ML estimates for possibly hypothetical materials (not simulated directly):

| crystal | symmetry | system | method | remark | result |
|---|---|---|---|---|---|
| monoclinic RaLa₄Se₅ | C2/m | - | ML-r²SCAN+rVV10 | - | ε_2^inter(0.5 eV) 30 |
| monoclinic Hf₁₇H₁₂O₃S | P2₁ | - | ML-r²SCAN+rVV10 | - | density ρ 12 g/cc |
| trigonal silver dithionate | P321 | Cl_O center, growth conditions giving the lowest defect formation energy | ML-r²SCAN with HSE06 band edges | further charges may be stable | ΔE_f(q = 0) with the Fermi energy at the VBM 2.0 eV |
| CsBr2F7 | P21/c | - | ML-r²SCAN shifted to the HSE06 gap | - | direct optical absorption onset E_onset at 1 μm⁻¹ 5.0 eV |